Estimated by a model fitted to DFT

* monoclinic HfO2 (P21/c), 1NN complex of the Sc-on-Hf substitution with the Re_Hf substitutional defect: ML-HSE06 (remark: shallow levels aren't counted) (0/-1) level measured from the valence band maximum 3.95 eV
* 4H-SiC (P63mc), nearest-neighbour pair of the Mg_C substitutional defect and S substituting for C: estimated HSE06 (remark: shallow levels aren't counted) +3/+2 thermodynamic level (from VBM) 0.19 eV
* beta-Si3N4, C_N substitutional defect immediately neighbouring a single Sn atom replacing Si: ML-HSE06 (remark: shallow levels aren't counted) thermodynamic charge transition level (0/-1) from the valence band 2.06 eV